Surrogate-model predictions

crystal, theory, ideal work of separation [J/m2]
tetragonal Mo3B2(100) grown on L12 VIr3(100), ML-predicted r2SCAN+rVV10, 6.1
P6/mmm TiB2(10-11) on I4/mcm CoSn2(101), ML-predicted r2SCAN+rVV10, 2.2